Task: estimate the ML-DFT-r2SCAN result for crystalline Mo3AlN4 on amorphous HfO2 with 2 O/nm² between them (remark: a learned potential made the glass).
Answer: unrelaxed W_sep 3.55 J/m2

Task: estimate the ML-DFT-HSE06 result for SnZnRh (No. 139).
Answer: estimated E_gap 0.00 eV

Q: What does ML-r2SCAN+rVV10 give for NbTaCaBaAs2O4(001) surface (No. 59)?
A: The surface formation energy is 0.60 J/m2.

Task: estimate the ML-r2SCAN+rVV10 with HSE06 band edges result for tetragonal MnIr (110) deposited on rhombohedral KNdTe2 (10-14) (remark: this method failed a lab check; 4f levels left out).
Answer: ΦBn 0.49 eV

Q: What does ML-DFT-r2SCAN give for Ba3Li3Nb4TlSe15 (P21)?
A: The ion-clamped dielectric constant (r²SCAN) is 6.41.

Task: estimate the ML-r2SCAN+rVV10 result for C13H10NTe2P (No. 5).
Answer: estimated E_gap 2.09 eV

Task: estimate the ML-r2SCAN+U+rVV10 result for W6Pu2Cs13Br10Cl29 (No. 4) (300 K).
Answer: phonon thermal conductivity of the isotopically pure crystal 0.302 W m⁻¹ K⁻¹

Task: estimate the ML-DFT-HSE06 result for NbTiU2LiO11 (No. 14).
Answer: estimated E_gap 3.67 eV

Task: estimate the ML-r2SCAN+rVV10 result for AgKRbSeBr (No. 36).
Answer: estimated E_gap 0.86 eV

Q: What does ML-DFT-r2SCAN give for Y2NaN3 (No. 194)?
A: The ΔEf is -1.16 eV/atom.

Task: estimate the ML-DFT-r2SCAN result for an isolated W impurity in γ-Ni.
Answer: solution energy referenced to the solute's elemental chemical potential -0.06 eV

Task: estimate the ML-r2SCAN+rVV10 result for In3PTe3 (No. 15).
Answer: bulk modulus B 32.3 GPa

Q: What does ML-DFT-r2SCAN give for H-terminated diamond (110) covered by TiSi?
A: The interface energy is 1.09 J/m2.

Q: What does ML-r2SCAN+rVV10 give for PdTi2Sb3(001) surface (No. 115)?
A: The electron work function is 4.73 eV.

Q: What does ML-DFT-HSE06 give for amorphous Si23Ge15Te62 (remark: a learned potential made the glass)?
A: The estimated E_gap (excl. tail states) is 1.54 eV.

Task: estimate the ML-r2SCAN+rVV10 with HSE06 band edges result for the Os (10-10)/single-layer WSSe (S side down) junction (remark: this method failed a lab check).
Answer: ΦBn 0.73 eV

Q: What does ML-r2SCAN+rVV10 with HSE06 band edges give for cubic SrS (100)/SnSe (010) [Cmcm]?
A: The valence band offset (SrS relative to SnSe) is -1.39 eV.

Q: What does ML-DFT-r2SCAN give for GaRhRuMn (No. 216)?
A: The plasma energy is 3.59 eV.

Task: estimate the ML-DFT-r2SCAN result for the interface between TiGe and a-HfO2, with 4.5 interfacial O atoms per nm² (remark: a learned potential made the glass; this method failed a lab check).
Answer: Φm,eff 4.06 eV

Q: What does ML-DFT-r2SCAN give for Os16RbGe14Sb2 (No. 123)?
A: The estimated E_gap is 0.00 eV.

Task: estimate the ML-DFT-PBEsol result for ReAu(103) surface (No. 129).
Answer: electron work function 5.04 eV

Task: estimate the ML-DFT-r2SCAN result for amorphous Al52Se48 oxynitride with 11% N (remark: a learned potential made the glass).
Answer: estimated electronic band gap taking tail states into account 2.96 eV

Q: What does ML-DFT-r2SCAN give for TaGe2 on 6H-SiC(0001)?
A: The interface energy is 2.26 J/m2.

Q: What does ML-r2SCAN and r2SCAN+rVV10 give for Na2ZnI4 (Pnma)?
A: The total (electronic + ionic) dielectric constant is 5.77.

Q: What does ML-r2SCAN with HSE06 band edges give for Ir vacancy in Ra3Ir2H12 (P-3m1) (in the growth that favours it most) (remark: further charges may be stable)?
A: The defect formation energy E^f for a mid-gap Fermi level is 1.96 eV.

Q: What does ML-r2SCAN+rVV10 give for Pb(001) on V-ended VB2(0001) (aluminium diboride structure) (remark: this method failed a lab check)?
A: The work of interfacial separation per unit area is 2.67 J/m2.

Q: What does ML-r2SCAN with hybrid band edges give for the a-Sb0.8Zr0.2O2.4/single-layer WSe2 insulator-semiconductor interface (remark: a learned potential made the glass; this method failed a lab check)?
A: The conduction band discontinuity (Sb0.8Zr0.2O2.4 relative to WSe2) is -1.19 eV.

Task: estimate the ML-DFT-r2SCAN result for GaCo5Ti4 (No. 3).
Answer: estimated E_gap 0.00 eV

Q: What does ML-r2SCAN with HSE06 band edges give for Ge (110) covered by LaSe (remark: this method failed a lab check)?
A: The ΦBn is 0.75 eV.

Task: estimate the ML-DFT-HSE06 result for a vacancy on the hafnium sublattice (V(Hf)) in Zr3Hf3Ca4H6O13 (No. 65) (remark: further charges may be stable).
Answer: (+1/0) defect level above the top of the valence band 1.28 eV

Task: estimate the ML-DFT-r2SCAN result for amorphous Co60B31In9 (remark: a learned potential made the glass).
Answer: ρ 8.02 g cm⁻³

Task: estimate the ML model of the study of a defect (r2SCAN, against HSE06's band edges) result for the iron interstitial (Fe(i)) in Ac2O3 (No. 164) (remark: further charges may be stable).
Answer: ΔHf of the defect at EF = E_VBM + Eg/2 in its most favorable growth limit 2.69 eV